Surrogate-model predictions

When a complex of F substituting for O and a Sn_Al substitution in α-Al2O3 is calculated with estimated HSE06, the E_B (neutral) is 3.73 eV.